# Predictions of a model fitted to DFT for materials that may not exist

We ran ML-r2SCAN+rVV10 on single-layer GaS contacted by IrTe2 and found that its unrelaxed work of adhesion is 0.24 J/m².

When single-layer MoSSe (S side down) contacted by Nb(100) is calculated with ML-r2SCAN+rVV10, the unrelaxed work of adhesion is 3.50 J/m².

We ran ML-r2SCAN+rVV10 on monolayer α-In2Se3 (octahedral In down) on Os(0001) and found that its unrelaxed work of adhesion is 2.54 J/m².

When single-layer BiOBr contacted by PtTe2 is calculated with ML-r2SCAN+rVV10, the unrelaxed work of adhesion is 0.22 J/m².

When single-layer SnO contacted by RuAl(110) is calculated with ML-r2SCAN+rVV10, the unrelaxed work of adhesion is 2.01 J/m².

When single-layer MoTe2 contacted by NbN(100) is calculated with ML-r2SCAN+rVV10, the unrelaxed work of adhesion is 1.15 J/m².

When single-layer WSe2 contacted by In(001) is calculated with ML-r2SCAN+rVV10, the unrelaxed work of adhesion is 0.37 J/m².

When single-layer HfSe2 contacted by TiN(100) is calculated with ML-r2SCAN+rVV10, the unrelaxed work of adhesion is 0.90 J/m².

When monolayer PdS2 on Re(0001) is calculated with ML-r2SCAN+rVV10, the unrelaxed work of adhesion is 3.47 J/m².

When monolayer Sb2Te3 on Os(0001) is calculated with ML-r2SCAN+rVV10, the unrelaxed work of adhesion is 2.02 J/m².

We ran ML-r2SCAN+rVV10 on single-layer MoTe2 contacted by In(101) and found that its unrelaxed work of adhesion is 0.45 J/m².

When single-layer ZrS3 contacted by Fe(110) is calculated with ML-r2SCAN+rVV10, the unrelaxed work of adhesion is 3.64 J/m².